These calculated values have been blurred a little, so none is exact

At the approximate HSE06 level, the Zr_Y-V_Y pair in bixbyite Y2O3 shows a binding energy associated with Zr_Y(+1) + v_Y(-3) → Zr_Y–v_Y(-2) of 0.99 eV. According to approximate HSE06, an yttrium atom occupying a zirconium site beside nitrogen replacing an oxygen atom in monoclinic ZrO2 has a binding energy in the neutral charge state of 1.73 eV. At the approximate HSE06 level, Te at a site normally held by Si and S on the Si sublattice on neighbouring sites in silicon shows a ε(+1/0) above the valence band maximum of 1.64 eV. According to approximate HSE06, a Si_Hf substitution paired with an extra, interstitial oxygen atom in baddeleyite-type HfO2 has a binding energy of the +1 complex of 0.96 eV. At the approximate r2SCAN level, migration of interstitial germanium in AlN (space group P63mc) (wurtzite, charge +4) (remark: In r2SCAN a form with the displaced host atom further from the guest, or the host further rearranged, lies up to 0.5 eV below the lowest compact form) shows a migration barrier (within the (0 0 1) plane) of 2.41 eV. At the approximate r2SCAN level, substitutional W on the Co sublattice diffusing with a Co vacancy in Co (space group P63/mmc) (hcp) shows a migration energy (in all three dimensions) of 0.65 eV. At the approximate HSE06 level, a vacant Ga site with one S atom in place of a host O atom as its nearest neighbour in beta-Ga2O3 (space group C2/m) (remark: S_O–v_Ga can rearrange into a lower defect) shows a -1/-3 thermodynamic level below the CBM of 1.26 eV. According to approximate HSE06, a complex of F replacing an O atom and a H interstitial in Hf0.5Zr0.5O2 in hafnia's polar orthorhombic form, with Hf and Zr in alternate (001) planes has a charge-neutral pair binding energy of 2.58 eV. At the approximate r2SCAN level, S_N bound to a nearest-neighbour N vacancy in rock-salt TiN shows a migration enthalpy (in all three dimensions) of 3.55 eV. According to approximate HSE06, P at a site normally held by S in the first coordination shell of the P-on-S substitution in bulk 2H-MoS2 (remark: P_S–P_S(-2) has its parts in two layers) has a reaction energy gain for P_S(-1) + P_S(-1) → P_S–P_S(-2) of 0.56 eV. At the approximate HSE06 level, the interstitial Cu atom, q = +2 in anatase TiO2 (unpaired electrons: 1) shows an activation energy for migration (in all three dimensions) of 1.32 eV. At the approximate HSE06 level, interstitial H immediately neighbouring C at a site normally held by As in ZB GaAs shows a binding energy (attraction positive) for C_As(-1) + H_i(+1) → C_As–H_i(0) of 1.64 eV. At the approximate HSE06 level, C on the Al sublattice next to the Al vacancy in α-Al2O3 (remark: the host may rearrange around C_Al–v_Al(-7); C_Al–v_Al(-7) may not be converged; the host may rearrange around C_Al(-3); v_Al can rearrange into a lower defect) shows a binding energy (positive if they attract) (Fermi level at the conduction band's bottom) of -1.2 eV. According to approximate HSE06, the nearest-neighbour pair of a single W atom replacing In and Hf occupying one In site in InGaZnO4 (space group P2/m) (an ordered alloy) has a pair binding energy (Hf_In(+1) + W_In(+1) → Hf_In–W_In(+2)) of -0.23 eV. According to approximate r2SCAN, Li atom at an interstitial site [+1] in diamond has a migration barrier (in all three dimensions) of 1.5 eV. At the approximate HSE06 level, the F_O-Zr_Sc pair in bixbyite Sc2O3 shows an energy gain upon F_O(+1) + Zr_Sc(0) → F_O–Zr_Sc(+1) of -0.3 eV.